Learned estimates of DFT results (not first-principles results):

Compound & Space group & Case & Functional & Remark & E$_{vac}$ − E$_{VBM}$ [eV] \\
\hline
SrP$_2$O$_6$ & P2$_1$, no. 4 & (110) facet & ML-DFT (r2SCAN) & - & 7.10 \\
B$_2$O$_3$ & P6$_3$/mmc, no. 194 & (10$\bar{1}$4) facet & ML-DFT (r2SCAN) & - & 8.04 \\
InAsO$_4$ & I4$_1$/a, no. 88 & (001) facet & ML-r2SCAN+rVV10 & - & 8.29 \\
Y$_2$Zr$_3$Ti$_{15}$Te$_4$O$_{47}$ & P2$_1$, no. 4 & (100) facet & ML-DFT (r2SCAN) & - & 6.88 \\
Pr2NiHfO6 & Pc & (010) surface & ML-r2SCAN+U & 4f levels left out & 5.77 \\
C2H5O6P & P21/c & (100) surface & ML-r2SCAN+rVV10 & - & 7.20 \\
RbNb$_3$W$_2$O$_{14}$ & R$\bar{3}$m, no. 166 & (0001) facet & ML-DFT (r2SCAN) & - & 6.52 \\
C$_8$H$_6$ClNO & P2$_1$/c, no. 14 & (101) facet & ML-DFT (r2SCAN) & - & 5.70 \\
ordered Mg$_{0.75}$Hg$_{0.25}$S & R3m, no. 160 & (11$\bar{2}$0) facet & ML-r2SCAN+rVV10 & - & 6.15 \\
RbSrAsO$_3$ & P2$_1$3, no. 198 & (210) facet & ML-DFT (r2SCAN) & - & 3.95 \\
ScAl$_2$N$_3$ & Pnma, no. 62 & (210) facet & ML-DFT (r2SCAN) & - & 4.78 \\
YbScO3 & C2/c & (010) surface & ML-DFT (r2SCAN) & - & 5.33 \\
Na4CeY3S8 & R-3m & (0001) surface & ML-r2SCAN+rVV10 & - & 1.85 \\
SrBi$_4$O$_7$ & C2/c, no. 15 & (31$\bar{1}$) facet & ML-DFT (r2SCAN) & - & 5.02 \\
Fr$_4$Ba$_2$RaSr$_2$Ca$_4$Bi$_8$ & Pmn2$_1$, no. 31 & (010) facet & ML-r2SCAN+rVV10 & - & 2.39 \\
BaFe$_2$GeSe$_6$ & P4/ncc, no. 130 & (100) facet & ML-r2SCAN+rVV10 & - & 5.67 \\
Sr$_3$CaAl$_4$Ga$_{12}$O$_{28}$ & P4$_2$/nmc, no. 137 & (110) facet & ML-DFT (r2SCAN) & - & 5.66 \\
K4Ba2Pb2WO11 & P-1 & (1-22) surface & ML-DFT (r2SCAN) & - & 4.28 \\
Sr2LaGdAl6O14 & P-1 & (1-20) surface & ML-DFT (r2SCAN) & - & 5.73 \\
Tl$_2$CdGeS$_4$ & I$\bar{4}$2m, no. 121 & (110) facet & ML-r2SCAN+rVV10 & - & 4.84 \\
CaLuAlSe$_4$ & Pnma, no. 62 & (210) facet & ML-DFT (r2SCAN) & - & 5.82 \\
triclinic NiV$_2$O$_6$ & - & (001) facet & ML-r2SCAN+U+rVV10 & - & 7.80 \\
KAlS2 & C2/c & (001) surface & ML-r2SCAN+rVV10 & - & 5.53 \\
CdTlBr$_3$ & Pnma, no. 62 & (001) facet & ML-r2SCAN+rVV10 & - & 6.36 \\
WO$_2$Cl$_2$ & P$\bar{1}$, no. 2 & (001) facet & ML-r2SCAN+rVV10 & - & 8.09 \\
K2HfTe3 & C2/m & (10-1) surface & ML-r2SCAN+rVV10 & - & 4.59 \\
RbV3O8 & P21/m & (001) surface & ML-DFT (r2SCAN) & - & 6.07 \\
NiGeO$_4$ & P3$_1$21, no. 152 & (01$\bar{1}$2) facet & ML-DFT (r2SCAN) & - & 7.60 \\
CsHoBr$_4$ & C2/c, no. 15 & (110) facet & ML-r2SCAN+rVV10 & 4f levels left out & 6.44 \\
Cs2Al2Sb2Se7 & P-3m1 & (0001) surface & ML-DFT (r2SCAN) & - & 4.26 \\
Na$_4$Ba$_3$P$_4$ & Immm, no. 71 & (130) facet & ML-DFT (r2SCAN) & - & 2.54 \\
NaHoP$_4$O$_{12}$ & P2$_1$/c, no. 14 & (001) facet & ML-r2SCAN+rVV10 & 4f levels left out & 7.83 \\